# A fitted model's guesses for possibly hypothetical materials

According to ML-r2SCAN meta-GGA, Rb3Pb2PaO6 in P-3m1 has an elastic stiffness constant C12 of 35 GPa. At the ML-r2SCAN meta-GGA level, LaY2Mn7In9Ru7Rh7 in Amm2 shows an elastic stiffness constant C12 of 98 GPa. According to ML-r2SCAN meta-GGA, Hf3Zr2S5 in Fm-3m has an elastic stiffness constant C12 of 82 GPa. According to ML-r²SCAN+rVV10, RbSb in P21/c has an elastic stiffness constant C12 of 11 GPa. According to ML-r2SCAN meta-GGA, RhIr2In4 in Cmmm has an elastic stiffness constant C12 of 107 GPa. At the ML-r2SCAN meta-GGA level, YSnIn in Cmcm shows an elastic stiffness constant C12 of 40 GPa. At the ML-r2SCAN meta-GGA level, Lu5Pt2As in P3 shows an elastic stiffness constant C12 of 69 GPa. At the ML-r2SCAN meta-GGA level, B2TeS2 in I41md shows an elastic stiffness constant C12 of 18 GPa.